Surrogate-model predictions

- alpha-Al2O3 (R-3c), substitutional P on the O site with the Sn-on-Al substitution as its nearest neighbour: estimated HSE06 (remark: shallow levels aren't counted) transition level above valence band (+6/+5) 0.24 eV
- 4H-SiC (P63mc), Mo on C's site next to interstitial Cu: estimated HSE06 (remark: shallow levels aren't counted) +1/0 level, VBM-referenced 2.38 eV